Estimates, from a fitted model

# ML-estimated formation energy [eV atom⁻¹]; ML-estimated total thermal conductivity [W/(m K)]
AlSn | 0.01 26.7
SmSr<sub>2</sub>MoBrO<sub>5</sub> | -2.9 2.21
Cr<sub>3</sub>Ag<sub>2</sub>SbO<sub>8</sub> | -1.8 2.84
SrH2Br2O7 | -0.8 1.08
Mg<sub>2</sub>Sb<sub>3</sub> | -0.31 4.18
HAuBr | -0.10 1.46
KSi<sub>3</sub>NO<sub>9</sub> | -2.2 2.17
AgHo2Te3Br | -1.3 0.73
CeCo2Ga | -0.45 7.2
Zr<sub>0.95</sub>H<sub>2</sub>O<sub>0.05</sub> | -0.63 25.3
Mn5.9Zn0.1N5.4 | -0.42 20.7
Cu<sub>0.4</sub>Cd<sub>0.6</sub>Br<sub>2</sub> [R-3m, #166] | -0.8 0.99
Si<sub>6</sub>Br<sub>4</sub>O<sub>2</sub> | -0.9 3.01
Lu2IF9 | -3.2 1.31
Al<sub>2</sub>N<sub>6</sub>Si<sub>3</sub> | -1.4 22.7
KPt<sub>2</sub> | -0.26 27.4
F<sub>6</sub>Cs<sub>2</sub>Ni | -2.3 1.02
ZnCr2PtO6 | -1.7 5.5
EuTb<sub>2</sub>O<sub>4</sub> | -3.7 2.34
FCl | -0.50 1.77
BiS<sub>0.62</sub>Se<sub>0.38</sub>I [Pnma, #62] | -0.39 0.60
Pr<sub>14</sub>Gd<sub>9</sub>Si<sub>10</sub>Ni<sub>16</sub> | -0.59 5.8
PAs2 | -0.02 8.7
Br<sub>3</sub>MgRb | -2.0 0.72